Learned estimates of DFT results for materials that may not exist.

ML-r2SCAN+rVV10 run on bilayer of V₂PdSe₆ (remark: this method failed a lab check) finished: separation work = 0.378 J/m^2
ML-r2SCAN+rVV10 run on bilayer of HfTe₃ (remark: this method failed a lab check) finished: separation work = 0.381 J/m^2
ML-r2SCAN+rVV10 run on bilayer of VBi₂ (remark: this method failed a lab check) finished: separation work = 0.397 J/m^2
ML-r2SCAN+rVV10 run on bilayer of Hf₃Se₂ (remark: this method failed a lab check) finished: separation work = 0.502 J/m^2
ML-r2SCAN+rVV10 run on bilayer of TaSe₂Br₂ (remark: this method failed a lab check) finished: separation work = 0.231 J/m^2
ML-r2SCAN+rVV10 run on bilayer HfSeS4 (remark: this method failed a lab check) finished: separation work = 0.264 J/m^2
ML-r2SCAN+rVV10 run on bilayer Ta3IrSe8 (remark: this method failed a lab check) finished: separation work = 0.342 J/m^2
ML-r2SCAN+rVV10 run on bilayer of La₂PBr₂ (remark: this method failed a lab check) finished: separation work = 0.203 J/m^2
ML-r2SCAN+rVV10 run on bilayer of InTaSe₃ (remark: this method failed a lab check) finished: separation work = 0.318 J/m^2
ML-r2SCAN+rVV10 run on bilayer of TaNi₂Se₂ (remark: this method failed a lab check) finished: separation work = 0.369 J/m^2
ML-r2SCAN+rVV10 run on bilayer CuBiP₂Se₆ (space group 148) (remark: this method failed a lab check) finished: separation work = 0.271 J/m^2
ML-r2SCAN+rVV10 run on bilayer SiAs2S6 (remark: this method failed a lab check) finished: separation work = 0.258 J/m^2
ML-r2SCAN+rVV10 run on bilayer of Li₃TeO₃(OH) (remark: this method failed a lab check) finished: separation work = 0.290 J/m^2
ML-r2SCAN+rVV10 run on bilayer of BiSbTe₃ (remark: this method failed a lab check) finished: separation work = 0.308 J/m^2
ML-r2SCAN+rVV10 run on bilayer Al2AsO2 (remark: this method failed a lab check) finished: separation work = 0.378 J/m^2
ML-r2SCAN+rVV10 run on bilayer of TaSe₂Cl₂ (remark: this method failed a lab check) finished: separation work = 0.234 J/m^2
ML-r2SCAN+rVV10 run on bilayer Hf3Te2 (remark: this method failed a lab check) finished: separation work = 0.459 J/m^2
ML-r2SCAN+rVV10 run on bilayer NaInI4O12 (remark: this method failed a lab check) finished: separation work = 0.756 J/m^2
ML-r2SCAN+rVV10 run on bilayer of TiSe₂ (remark: this method failed a lab check) finished: separation work = 0.329 J/m^2
ML-r2SCAN+rVV10 run on bilayer of TaPtTe₅ (remark: this method failed a lab check) finished: separation work = 0.348 J/m^2
ML-r2SCAN+rVV10 run on bilayer CaHCl (remark: this method failed a lab check) finished: separation work = 0.363 J/m^2
ML-r2SCAN+rVV10 run on bilayer of TaF₄ (remark: this method failed a lab check) finished: separation work = 0.444 J/m^2
ML-r2SCAN+rVV10 run on bilayer of CaCl₂ (remark: this method failed a lab check) finished: separation work = 0.194 J/m^2
ML-r2SCAN+rVV10 run on bilayer MgCu3Cl2(OH)6 (remark: this method failed a lab check) finished: separation work = 0.740 J/m^2
ML-r2SCAN+rVV10 run on bilayer of AlAg₂S₄ (remark: this method failed a lab check) finished: separation work = 0.325 J/m^2
ML-r2SCAN+rVV10 run on bilayer of AcS₃ (remark: this method failed a lab check) finished: separation work = 0.304 J/m^2
ML-r2SCAN+rVV10 run on bilayer of InGeTe₃ (remark: this method failed a lab check) finished: separation work = 0.264 J/m^2
ML-r2SCAN+rVV10 run on double-layer Ir (remark: this method failed a lab check) finished: separation work = 0.427 J/m^2
ML-r2SCAN+rVV10 run on bilayer PbSb2F12 (remark: this method failed a lab check) finished: separation work = 0.326 J/m^2
ML-r2SCAN+rVV10 run on bilayer SrBr2O4 (remark: this method failed a lab check) finished: separation work = 0.370 J/m^2
ML-r2SCAN+rVV10 run on bilayer VNi2Te3 (remark: this method failed a lab check) finished: separation work = 0.357 J/m^2
ML-r2SCAN+rVV10 run on bilayer La₂SnI₂ (space group 166) (remark: this method failed a lab check) finished: separation work = 0.203 J/m^2